Estimates, from a fitted model

# ML-estimated volume per atom [Å³ per atom]; ML-estimated Debye temperature [K]; ML-estimated highest phonon frequency [cm⁻¹]
GaAlF6 = 11.3 518 684
Ag2NaCd2H5C4O14 = 11.1 311 2535
intermetallic K₂₃In₉Au₁₂ = 36 137 138
Rb₂Cd₂AgH₅C₄O₁₄ = 12.4 279 2565
RbAl₃Mo₃O₁₄ (rubidium aluminum molybdenum oxide) = 15.6 368 1032
K₃Fe₂S₄ (potassium iron sulfide) = 26 237 405
NdAg₀.₃₇F₀.₆₃BiS₂ = 23 219 332
Ta3Rh = 16.8 326 268
H₇C₅Br₂N₂ClSe = 13.8 196 3109
Rb₅TlO₄ (rubidium thallium oxide) = 23 179 431
Cu2Ge(AsSe3)2 = 24 206 295
Rb₂PtC₄Br₂N₄ = 22 159 2094
Li₂SnS₂ (lithium tin sulfide) (C2/c, #15) = 20 296 403
Yb₆Cl₈O₄₉ = 16.4 213 1437
TiAsS = 16.7 456 368
TmCd₆S₈ (thulium cadmium sulfide) = 23 229 321
Sr(AuI)₂ = 32 118 154
As4Br2O5 = 19.6 207 780
NbSnAs (niobium tin arsenide) = 19.2 320 270
Cs₂H₁₆Pb₃C₄N₄Cl₈ = 16.4 176 2829
Cu₃TaO₃Se (R3m, #160) = 15.2 264 675
Ba₂SbFeTe₅ = 34 164 210
Mn3N7 = 12.4 426 1629
RbNiP₃O₉ (Pnma, #62) = 14.8 389 1288